Machine-learning estimates for known or invented materials (not first-principles results).

[ML-DFT (r2SCAN)] tetragonal Pd6GaGe (space group P4/mmm), (104)-oriented surface: E_vac − E_F = 4.75 eV